At the ML-r2SCAN+U level, KMgVF6 (Imma) shows a rigidity modulus of 31.7 GPa.

At the ML-DFT-r2SCAN level, SiRh₇ (Fm-3m, no. 225) shows a rigidity modulus of 143 GPa.

At the ML-DFT-r2SCAN level, SnZn₃Se₃S (Cm, no. 8) shows a rigidity modulus of 22.8 GPa.

At the ML-r2SCAN+U level, MoVZn₂RbO₈ (P2₁/c, no. 14) shows a rigidity modulus of 13.6 GPa.

At the ML-r2SCAN+U level, LiMnBr3 (Pnma) shows a rigidity modulus of 14.2 GPa.

At the ML-DFT-r2SCAN level, YAuAl2 (Cmcm) shows a rigidity modulus of 59 GPa.

According to ML-DFT-r2SCAN, Zn₄NbHf₅ (P4/mmm, no. 123) has a rigidity modulus of 50 GPa.

According to ML-r2SCAN+rVV10, ZnY₃Te₂ (P-3m1, no. 164) has a rigidity modulus of 31.4 GPa.

According to ML-r2SCAN+U, Cu4WO5 (I4/m) has a rigidity modulus of 29.8 GPa.

At the ML-DFT-r2SCAN level, NiTa₄B (P4/mcc, no. 124) shows a rigidity modulus of 136 GPa.

At the ML-r2SCAN+rVV10 level, AuAsTe (Cmmm, no. 65) shows a rigidity modulus of 18.7 GPa.

According to ML-r2SCAN+rVV10, Cd₂AgNiS (Ccce, no. 68) has a rigidity modulus of 27.2 GPa.